Estimates for ideal, clean interfaces

crystal; functional; remark; ideal work of separation [J/m²]
Pnma ZrGe(001) on Immm Sr2PdO3(001); estimated r2SCAN+rVV10; this method failed a lab check: work of separation; 1.73